Surrogate-model predictions

We ran estimated HSE06 on the 1NN complex of substitutional Ta on the Hf site with the K_i defect in monoclinic HfO2 (P21/c) and found that its association energy for Ta_Hf(-1) + K_i(+1) → Ta_Hf–K_i(0) is 0.56 eV.